# Output of a DFT surrogate for real and hypothetical materials

ML-r²SCAN run on BeNiO₁₄Pb₄Ti₄ [P-4] finished: static εr = 44.7
ML-r2SCAN and r2SCAN+rVV10 run on CuHo₃Se₇Si [P6₃] finished: static εr = 15.7